Estimates, from a fitted model

For each compound: ML-estimated thermal conductivity κ [W/m·K]; ML-estimated characteristic Debye temperature [K]
Mn2O: 9.9, 441
Dy3Al5O12: 9.2, 640
Zr1.12Ir0.49Rh0.49Sb0.9: 6.8, 300
CuSbSeNb: 4.56, 241
BGeSeO: 6.0, 245
BaBi4: 7.4, 116
CsPt2Cl5: 1.11, 127
NiSb2Tb: 14.3, 256
Cd0.98Zn0.02Te (F-43m): 3.74, 161
SiH4: 6.9, 221
TbIrSb: 8.2, 238
CaSiNiO4: 4.03, 609
La3Ag3Sb4: 1.45, 250
FeP3H5ClO10 (C2/c): 2.20, 406
Pb0.91Sn0.09S (Pnma): 0.87, 194
Cs3Au2Br2F15: 0.63, 140
BaCa2As2O8: 2.38, 408
LaCoSb: 1.76, 247
MgCa3Te4: 2.26, 239
Ag3NbTe3.85Se0.15: 0.87, 144
Lu3AlS6: 2.14, 279
Tl2Se3: 0.54, 125
Ba0.4La0.6B6: 49.7, 800
Ca3Ir2O7: 4.76, 388